Estimated by a model fitted to DFT

crystal, symmetry, system, method, result
GeO2, -, "mobile interstitial Ga carrying total charge +3, rutile", estimated r2SCAN, rate-limiting migration barrier 0.31 eV
SiC, P63mc, "P migration by the interstitial mechanism, 4H, charge +2", ML-estimated r2SCAN, migration enthalpy 1.83 eV
AlN, -, "Ti in interstitial configuration in charge state +1, wurtzite", ML-estimated r2SCAN, migration enthalpy 2.1 eV
CdTe, F-43m, "F(Te) diffusing via V(Te) carrying total charge -1, zinc-blende", estimated r2SCAN, rate-limiting migration barrier 1.76 eV
zinc-blende AlAs, -, diffusing I interstitials in the -1 charge state, estimated r2SCAN, kinetic barrier to long-range diffusion 1.15 eV
Ge, -, "Mo on interstitial sites carrying total charge +2, diamond-cubic", ML-predicted r2SCAN, migration energy 1.05 eV
β-Ga2O3, -, -1 state of interstitial I atoms, ML-r2SCAN, rate-limiting migration barrier 0.79 eV
GaN, P63mc, "migration of interstitial O, wurtzite, charge -2", estimated HSE06, activation energy for migration 1.65 eV
ZrSiO4, I41/amd, "As atom at an interstitial site with charge +1, zircon-type", estimated r2SCAN, kinetic barrier to long-range diffusion 0.6 eV
BN, F-43m, "Ge interstitial in charge state +2, zinc-blende", surrogate HSE06, migration enthalpy 2.81 eV
WS2, P63/mmc, "migration of interstitial Si, bulk 2H, charge 0", ML-predicted r2SCAN, migration barrier 0.95 eV
C, Fd-3m, "Mo_i, q = +1, diamond-cubic", ML-predicted r2SCAN, migration barrier 3.05 eV